Approximate values: calculated results with some random noise added.

What does approximate r2SCAN+rVV10 with HSE06 band edges give for the n-type SBH of the C2/m Ni3Sn4(001)/Pnnm In4Se3(010) interface (remark: this method failed a lab check: a barrier's change between two metals on one substrate)? 0.38 eV.
Approximate r2SCAN with HSE06 band edges n-type SBH for V3Si on AlSb(110) (remark: this method failed a lab check: a barrier's change between two contacts on one III–V crystal; this method failed a lab check: a barrier's change between two nitrides or other such compounds on Si or Ge): about 1.1 eV.
Density functional theory with approximate r2SCAN+rVV10 with HSE06 band edges puts the n-type SBH for the Pm-3m CuAu3(110)/P6_3cm YInO3(11-20) interface (remark: this method failed a lab check: a barrier's change between two metals on one substrate) at about 0.85 eV.
Method: approximate r2SCAN+rVV10 with HSE06 band edges; property: n-type SBH; structure: a film of Pd(111) on BeO(11−20); value: 5.52 eV.
The approximate r2SCAN with HSE06 band edges n-type SBH for ZnO(0001) covered by Mg3La (remark: this method failed its lab check) is about 0.0 eV.
The entry for Fm-3m Au(111) on P2/c ScNbO4(010) (remark: this method failed a lab check: a barrier's change between two metals on one substrate) records the approximate r2SCAN+rVV10 with HSE06 band edges n-type SBH as about 1.97 eV.
Entry for diamond(110) covered by Nb3Ga2 (remark: this method failed its lab check): approximate r2SCAN with HSE06 band edges n-type SBH = 4.10 eV.
As for 6H-SiC(0001) covered by ScAg (remark: this method failed its lab check), the n-type SBH with approximate r2SCAN with HSE06 band edges comes out at about 1.34 eV.
Question: For single-layer GaSe/Al(111) (remark: this method failed a lab check: a barrier's change between two contacts, against spectra), what is the n-type SBH in approximate r2SCAN+rVV10 with HSE06 band edges? Answer: about 1.1 eV.
